Rough figures, taken from calculations and perturbed at random.

Q: What is the approximate HSE06 E_seg (relative to bulk GaN) for indium substituted for aluminum or gallium at the interface between AlN and the GaN(0001) substrate (areal density 2.85 × 10¹⁴ cm⁻²)? A: -0.2 eV.
The ΔE_seg (bulk Si → interface) that approximate HSE06 assigns to interstitial O at the Si0.75Ge0.25/Si(110) interface (areal density 1.19 × 10¹⁴ cm⁻²) (remark: the alloy is an ordered stand-in) is about -0.14 eV.
Entry for the Ge/Si(111) heterostructure with an interfacial Ge or Si atom replaced by Be (areal density 1.95 × 10¹⁴ cm⁻²): approximate HSE06 ΔE_seg (bulk Si → interface) = about -1.32 eV.
Estimated ΔE_seg (bulk Si → interface) for Be in place of Ge or Si at the interface of Si0.75Ge0.25 on Si(001) (1.69×10¹⁴ per cm²) (remark: the alloy is an ordered stand-in) (approximate HSE06): about -0.31 eV.
